compound, space group, method, static dielectric constant ε0
GdAu₃O₆, C2/c, ML-r2SCAN meta-GGA, 11
NiGe₂O₅, P2₁/c, ML-r2SCAN+U and HSE06, 10
In₂VO₄(AsO₄), Amm2, ML-r2SCAN meta-GGA, 9
Mg2CdTe3, Cc, ML-r2SCAN meta-GGA, 8
Cs₃In₂AlF₁₂, P1̄, ML-r2SCAN meta-GGA, 7
MgF₂, P4₂/mnm, ML-r2SCAN0, 5.0
Cs₄Tl₂Se₅, C2/c, ML-r2SCAN and r2SCAN+rVV10, 10
Ba₆TaPd₂SF₁₁, R3m, ML-r2SCAN+rVV10 and HSE06, 12
SrNb₄Cu₃O₁₄, P3m1, "ML-r2SCAN, with HSE06's ε∞", 99
Ba₂YWO₆, C2/m, ML-r2SCAN+U and HSE06, 30
KGaS₂, C2/c, ML-r2SCAN meta-GGA, 8
NpWO₆, P1, ML-r2SCAN+U, 29